# Machine-learning estimates (not simulated directly)

Calculations on the In0.1875Ga0.8125P0.8125Sb0.1875/InGaAs (In content 87.5%) heterojunction, strained to GaSb (001) with ML-HSE06+SOC (remark: this method failed a lab check) yield a valence band offset ΔE_v (positive if lower in In0.875Ga0.125As) of 0.24 eV. Calculations on AlAs0.25P0.75/AlAs0.5625P0.4375 on Ge(110) with ML-HSE06+SOC (remark: this method failed a lab check) yield a valence band offset ΔE_v (positive if lower in AlAs0.5625P0.4375) of -0.10 eV. Calculations on the MgSe/In0.75Al0.25As0.9375P0.0625 heterojunction, strained to In0.625Al0.375As (001) with ML-HSE06+SOC (remark: this method failed a lab check) yield a valence band offset ΔE_v (positive if lower in In0.75Al0.25As0.9375P0.0625) of -1.73 eV. Calculations on the AlGaN (Al content 68.75%)/MgZnO (Mg content 18.75%) heterojunction, strained to ZnO (10−10) with ML-HSE06+SOC (remark: this method failed a lab check) yield a valence band offset ΔE_v (positive if lower in Mg0.1875Zn0.8125O) of -0.18 eV.